ML-r²SCAN gives Cs3KRb4Ca8F24 (Fm-3m) an effective hole mass of 8.7 m_e.
ML-r²SCAN+rVV10 predicts that BSeBr3ClF15 (P212121) has an effective hole mass of 23.7 m_e.
ML-r²SCAN gives K2B12F12·2H2O (P21/c) an effective hole mass of 6.3 m_e.
ML-r²SCAN+rVV10 predicts that CBr4 (tetrabromomethane) (P21/c) has an effective hole mass of 3.8 m_e.